According to ML-r2SCAN+rVV10, Fm-3m SrCl2(111) on I41/a CaMoO4(001) (remark: this method failed a lab check) has an ideal work of separation (W_sep) of 0.56 J/m^2.
According to ML-r2SCAN+rVV10, Fm-3m Al(111) on P-3m1 HfSe2(0001) (remark: this method failed a lab check) has an ideal work of separation (W_sep) of 0.45 J/m^2.
According to ML-r2SCAN+rVV10, ZnF2(110) [P4_2/mnm] on top of PtP2(100) [Pa-3] (remark: this method failed a lab check) has an ideal work of separation (W_sep) of 0.90 J/m^2.
At the ML-r2SCAN+rVV10 level, P63/mmc Ru(10-10) on Fm-3m K2O(111) (remark: this method failed a lab check) shows an ideal work of separation (W_sep) of 0.63 J/m^2.
At the ML-r2SCAN+rVV10 level, ScRh3(110) [Pm-3m] on top of Sr2TiO4(001) [I4/mmm] (remark: this method failed a lab check) shows an ideal work of separation (W_sep) of 1.68 J/m^2.
At the ML-r2SCAN+rVV10 level, Ia-3 Y2O3(110) on I41/a BaMoO4(001) (remark: this method failed a lab check) shows an ideal work of separation (W_sep) of 1.08 J/m^2.
At the ML-r2SCAN+rVV10 level, Gd3BiO3(100) [C2/m] on top of CdGeAs2(100) [I-42d] (remark: this method failed a lab check) shows an ideal work of separation (W_sep) of 1.16 J/m^2.
At the ML-r2SCAN+rVV10 level, Ti3AlN(100) [Pm-3m] on top of Ta5Si3(101) [I4/mcm] (remark: this method failed a lab check) shows an ideal work of separation (W_sep) of 4.00 J/m^2.
According to ML-r2SCAN+rVV10, P42/mnm RuO2(100) on Fd-3m ZnAl2O4(100) (remark: this method failed a lab check) has an ideal work of separation (W_sep) of 2.61 J/m^2.
At the ML-r2SCAN+rVV10 level, SrSn2As2(0001) [R-3m] on top of BeO(10-10) [P6_3mc] (remark: this method failed a lab check) shows an ideal work of separation (W_sep) of 0.34 J/m^2.
According to ML-r2SCAN+rVV10, Fm-3m KF(100) on Cmcm ZrSi2(010) (remark: this method failed a lab check) has an ideal work of separation (W_sep) of 0.90 J/m^2.
According to ML-r2SCAN+rVV10, NbAs2(001) [C2/m] on top of Ge(111) [Fd-3m], lattice match 3 (remark: this method failed a lab check) has an ideal work of separation (W_sep) of 2.27 J/m^2.
At the ML-r2SCAN+rVV10 level, Ir3Si4(100) [Pnma] on top of GeS(001) [Pnma] (remark: this method failed a lab check) shows an ideal work of separation (W_sep) of 1.39 J/m^2.
At the ML-r2SCAN+rVV10 level, ZnCN2(110) [I-42d] on top of BiOI(001) [P4/nmm] (remark: this method failed a lab check) shows an ideal work of separation (W_sep) of 0.20 J/m^2.
At the ML-r2SCAN+rVV10 level, GeO2(100) [P4_2/mnm] on top of CuGaSe2(101) [I-42d] (remark: this method failed a lab check) shows an ideal work of separation (W_sep) of 0.38 J/m^2.
According to ML-r2SCAN+rVV10, P-3m1 PtSe2(0001) on P42/mnm CrO2(100) (remark: this method failed a lab check) has an ideal work of separation (W_sep) of 0.43 J/m^2.